Surrogate-model predictions

1. P63/mmc Re(0001) on Fm-3m Pt(111): ML-r2SCAN+rVV10 work of separation per unit area 6.05 J m-2
2. Fm-3m LaBi(100) on I-43d Bi4Si3O12(100): ML-r2SCAN+rVV10 (remark: this method failed a lab check: work of separation) work of separation per unit area 1.57 J m-2
3. Hf5Te4(100) (I4/m) deposited on Cr(111) (Im-3m): ML-r2SCAN+rVV10 work of separation per unit area 1.8 J m-2
4. MgMoN2(0001) (P63/mmc) deposited on WSe2(0001) (P63/mmc): ML-r2SCAN+rVV10 work of separation per unit area 1.02 J m-2
5. La(001) on Sn-ended Ti2SnC(0001) (211 MAX structure): ML-r2SCAN+rVV10 (remark: this method has passed no lab check, and failed one on pairs that react) interface separation energy 2.62 J m-2
6. Mo3Ge(100) (Pm-3n) deposited on Ti5Si3(10-10) (P63/mcm): ML-r2SCAN+rVV10 work of separation per unit area 4.33 J m-2
7. P4/nmm LiOH(001) on F-43m BeTe(110): ML-r2SCAN+rVV10 work of separation per unit area 0.18 J m-2
8. LaPd3(110) (Pm-3m) deposited on Ag2SeO4(011) (Fddd): ML-r2SCAN+rVV10 (remark: this method failed a lab check: work of separation) work of separation per unit area 2.62 J m-2
9. Bi4Se3(0001) (R-3m) deposited on Si(111) (Fd-3m): ML-r2SCAN+rVV10 (remark: this method failed a lab check: work of separation) work of separation per unit area 1.58 J m-2
10. La2O2S(01-11) (P-3m1) deposited on SrZn2As2(10-11) (P-3m1): ML-r2SCAN+rVV10 work of separation per unit area 1.16 J m-2
11. Ti6Ge5(010) (Ibam) deposited on Ca(111) (Fm-3m): ML-r2SCAN+rVV10 work of separation per unit area 1.95 J m-2
12. ZrPtGe(001) (Pnma) deposited on V3Si(100) (Pm-3n): ML-r2SCAN+rVV10 work of separation per unit area 3.88 J m-2
13. FeNi(100) (P4/mmm) deposited on LaAsTe(001) (Pnma): ML-r2SCAN+rVV10 (remark: this method failed a lab check: work of separation) work of separation per unit area 1.69 J m-2
14. TaB2(10-12) (P6/mmm) deposited on MgAu(110) (Pm-3m): ML-r2SCAN+rVV10 work of separation per unit area 2.48 J m-2
15. Pnma PtSi(101) on P-3m1 PtTe2(0001): ML-r2SCAN+rVV10 work of separation per unit area 1.12 J m-2
16. MnPt(001) (P4/mmm) deposited on TiGe2(111) (Fddd): ML-r2SCAN+rVV10 work of separation per unit area 3.12 J m-2
17. Cd(0001)/HfSiO4(101) (zircon structure) stack: ML-r2SCAN+rVV10 (remark: this method failed a lab check: a work of adhesion's change between two substrates) interface separation energy 0.82 J m-2
18. Pm-3m NbRh3(100) on P63/mmc Tm(10-10): ML-r2SCAN+rVV10 work of separation per unit area 4.46 J m-2
19. Mo3B2(100) (P4/mbm) deposited on PrCuS2(001) (P21/c): ML-r2SCAN+rVV10 (remark: this method failed a lab check: work of separation) work of separation per unit area 2.33 J m-2
20. Sc2C(01-11) (P-3m1) deposited on YOF(0001) (R-3m): ML-r2SCAN+rVV10 (remark: this method failed a lab check: work of separation) work of separation per unit area 0.99 J m-2
21. Mg(10-10) (P63/mmc) deposited on Ti2InN(0001) (P63/mmc): ML-r2SCAN+rVV10 work of separation per unit area 3.01 J m-2
22. Nb3Al2C(100) (P4132) deposited on BaSnF6(01-12) (R-3): ML-r2SCAN+rVV10 (remark: this method failed a lab check: work of separation) work of separation per unit area 1.41 J m-2
23. P6/mmm BaAg5(10-10) on Pnnm PtGe2(010): ML-r2SCAN+rVV10 work of separation per unit area 2.03 J m-2
24. Ba2Nb5O9(001) (P4/mmm) deposited on Y2C3(100) (I-43d): ML-r2SCAN+rVV10 work of separation per unit area 1.94 J m-2